Estimated by a model fitted to DFT

rutile TiO2 (space group P42/mnm), C on Ti's site next to Cl on O's site | surrogate HSE | association energy (positive if bound) for (C$_{\mathrm{Ti}}$-Cl$_{\mathrm{O}}$)$^{+}$ formed from C$_{\mathrm{Ti}}^{0}$ + Cl$_{\mathrm{O}}^{+}$ 1.03 eV
wurtzite GaN, Na$_{\mathrm{Ga}}$–Mo$_{\mathrm{Ga}}$ | ML-HSE | association energy (positive if bound) for Fermi level at the valence band maximum 1.08 eV
m-HfO$_{2}$, Cu$_{\mathrm{Hf}}$–Ag$_{\mathrm{Hf}}$ | surrogate HSE (remark: shallow levels aren't counted) | transition level ε(4-/5-) measured from the VBM 2.88 eV
wurtzite AlN (space group P6$_{3}$mc), Ga$_{\mathrm{Al}}$–Fe$_{\mathrm{Al}}$ | ML-HSE | association energy (positive if bound) for (Fe$_{\mathrm{Al}}$-Ga$_{\mathrm{Al}}$)$^{0}$ formed from Fe$_{\mathrm{Al}}^{0}$ + Ga$_{\mathrm{Al}}^{0}$ -0.02 eV
diamond-cubic Si, vacancy-mediated Sn diffusion on the Si sublattice, q=-2 | ML-estimated r²SCAN | migration barrier 1.57 eV
diamond (C), H$_{\mathrm{i}}$–F$_{\mathrm{i}}$ | ML-HSE | association energy (positive if bound) for Fermi level at the valence band maximum 2.63 eV
monoclinic ZrO2 (space group P21/c), La on Zr's site next to interstitial Be | surrogate HSE (remark: shallow levels aren't counted) | transition level ε(+/-) measured from the VBM 4.43 eV
beta-Si$_{3}$N$_{4}$, Be$_{\mathrm{i}}$–P$_{\mathrm{Si}}$ | ML-estimated HSE | association energy (positive if bound) for (P$_{\mathrm{Si}}$-Be$_{\mathrm{i}}$)$^{2-}$ formed from P$_{\mathrm{Si}}^{2-}$ + Be$_{\mathrm{i}}^{0}$ 2.7 eV
alpha-quartz GeO$_{2}$ (space group P3$_{1}$21), Vac$_{\mathrm{Ge}}$–Sn$_{\mathrm{Ge}}$ | ML-predicted HSE | association energy (positive if bound) for neutral pair from neutral constituents 0.93 eV
bixbyite Sc$_{2}$O$_{3}$, Ni$_{\mathrm{i}}$ diffusion, q=+1 | ML-HSE | migration barrier 1.02 eV
tetragonal SrTiO3 (space group I4/mcm), vacancy of Sr next to interstitial K | ML-estimated HSE (remark: shallow levels aren't counted) | transition level ε(+/-) measured from the VBM 0.66 eV
zinc-blende GaAs (space group F$\bar{4}$3m), Vac$_{\mathrm{As}}$–Sb$_{\mathrm{Ga}}$ | ML-predicted HSE (remark: shallow levels aren't counted) | transition level ε(3+/+) measured from the VBM 0.23 eV